crystal & space group & theory & electron effective mass [electron masses] \\
\hline
Na2GaBO4 & P21/c & ML-r²SCAN & 0.48 \\
Cu6MnO5 & C2/m & ML-r²SCAN & 1.60 \\
Mo7H13FeNO9 & P-1 & ML-r2SCAN+U+rVV10 & 9.3 \\
BeGaSiP3 & Pna21 & ML-r²SCAN & 0.46 \\
RbCa3Ge2I11 & P2/c & ML-r2SCAN+rVV10 & 0.88 \\
KLaCdCl6 & P-31c & ML-r2SCAN+rVV10 & 3.5 \\
MgCd3S4 & P-43m & ML-r2SCAN+rVV10 & 0.209 \\
NaLaIn2Br6 & R3 & ML-r2SCAN+rVV10 & 15.2 \\
Cs2K2IrO4 & C2/m & ML-r²SCAN & 13.5 \\
Na2MnP2Se7 & P1 & ML-r2SCAN+U & 1.81 \\
Cu2CdSiTe4 & Pmn21 & ML-r²SCAN & 0.240 \\
PrIrH6 & R-3m & ML-r²SCAN & 0.56 \\
C6H11Cd2Cl5N2O3 & P-1 & ML-r2SCAN+rVV10 & 3.9 \\
LaScO2Te & Cmcm & ML-r²SCAN & 1.39 \\
C5H5AgBr2O2 & P21/c & ML-r2SCAN+rVV10 & 3.3 \\
Pr2Ge2O7 & P21 & ML-r²SCAN & 0.50 \\
Mg2(BO3)F & Pnma & ML-r2SCAN+U & 0.49 \\
Pb4Al6O13 & I-43m & ML-r²SCAN & 0.65 \\
CaAl6B2C8 & Immm & ML-r²SCAN & 0.52 \\
CsK3CdAsP & P-1 & ML-r²SCAN & 0.273 \\
In7GaAg8S16 & I-42d & ML-r²SCAN & 0.159 \\
inverse spinel MgIn2S4 & Imma & ML-r²SCAN & 0.178 \\
Mn3Sn4Pb2Cl6F12 & P-1 & ML-r²SCAN & 1.17 \\
YLi2BiSe4 & P2/m & ML-r²SCAN & 0.40 \\
Sb12H9N2ClO3 & P-1 & ML-r2SCAN+rVV10 & 0.65 \\
KSnBr3 & Cmcm & ML-r2SCAN+rVV10 & 0.49 \\
KMgSb & P4/nmm & ML-r2SCAN+rVV10 & 0.32 \\
MnIn(BO3)2 & P-1 & ML-r2SCAN+U & 7.2 \\
Ga(SO4)F & P-1 & ML-r²SCAN & 0.55 \\
Cd2Ge2AsP3 & Pc & ML-r²SCAN & 0.090 \\
K4Y4PuThS12 & C2/m & ML-r2SCAN+rVV10 & 16.7 \\
RbICl2 & C2/m & ML-r2SCAN+rVV10 & 1.22 \\